Rough figures, taken from calculations and perturbed at random.

Our approximate r2SCAN+rVV10 with HSE06 band edges estimate of the Schottky barrier height for electrons for Ga2O3(100) (β-gallia structure) with an Au(001) overlayer is 0.8 eV.
The Schottky barrier height for electrons for Hf5Ge3 on ZnO(10-10) (remark: this method failed its lab check), according to approximate r2SCAN with HSE06 band edges, is -0.03 eV.
The entry for the Ru(0001)/1L BiOCl junction (remark: this method failed a lab check: a barrier's change between two contacts, against spectra) records the approximate r2SCAN+rVV10 with HSE06 band edges Schottky barrier height for electrons as about 0.21 eV.
In the approximate r2SCAN with HSE06 band edges description of Rh2Si on a Si(001) substrate, with Y segregation (remark: this method failed its lab check), the Schottky barrier height for electrons is 0.7 eV.
If approximate r2SCAN with HSE06 band edges is used for W on BP(110) (remark: this method failed a lab check: a barrier's change between two contacts on one III–V crystal; this method failed a lab check: a barrier's change between two nitrides or other such compounds on Si or Ge), the resulting Schottky barrier height for electrons is about 1.5 eV.
The approximate r2SCAN with HSE06 band edges number for the Schottky barrier height for electrons of ScZn12 on a Si(111) substrate (remark: this method failed its lab check) is about 0.3 eV.
With the approximate r2SCAN with HSE06 band edges functional, the Schottky barrier height for electrons for Ti3Ir on a ZnO(10-10) substrate (remark: this method failed its lab check) works out to about -0.7 eV.
Q: What is the approximate r2SCAN with HSE06 band edges Schottky barrier height for electrons for ErSi on a Si(111) substrate (remark: this method failed its lab check; 4f levels left out)? A: about 0.39 eV.
For SiO2(110) (rutile structure) with an Ag(111) overlayer, the approximate r2SCAN+rVV10 with HSE06 band edges Schottky barrier height for electrons is about 2.6 eV.
As for Ti5Si3 on a ZnTe(110) substrate (remark: this method failed a lab check: a barrier's change between two contacts on one III–V crystal; this method failed a lab check: a barrier's change between two nitrides or other such compounds on Si or Ge), the Schottky barrier height for electrons with approximate r2SCAN with HSE06 band edges comes out at 1.08 eV.
